Surrogate-model predictions

Within estimated r2SCAN+rVV10, a film of P6_3/mmc La(0001) on P3_112 V6C5(0001) is found to have an ideal work of separation of 3.32 J m⁻².

Within estimated r2SCAN+rVV10, P6/mmm CoSn(10-10) on Fm-3m Cu(111) is found to have an ideal work of separation of 2.73 J m⁻².

Within estimated r2SCAN+rVV10, a film of Pm-3m PrCd(110) on Pmmn Cu3Sn(100) is found to have an ideal work of separation of 2.14 J m⁻².

a film of P6_3/mmc Ti2GaN(0001) on R-3m RbLuSe2(0001) was studied in estimated r2SCAN+rVV10 (remark: this method failed a lab check: work of separation), where its ideal work of separation equals 0.33 J m⁻².

Pm-3m VTc(110) on C2/c SnNb2O6(11-1) was studied in estimated r2SCAN+rVV10 (remark: this method failed a lab check: work of separation), where its ideal work of separation equals 1.69 J m⁻².

a film of Pm-3m TiTc(110) on P4_2/mnm RuO2(110) was studied in estimated r2SCAN+rVV10, where its ideal work of separation equals 4.49 J m⁻².

Within estimated r2SCAN+rVV10, P21/c MoO2(010) on Pnma GeS(100) (remark: this method failed a lab check: work of separation) is found to have an ideal work of separation of 0.34 J m⁻².

a film of Pm-3m Ni3Ge(100) on Pnma HfSi(110) was studied in estimated r2SCAN+rVV10, where its ideal work of separation equals 4.55 J m⁻².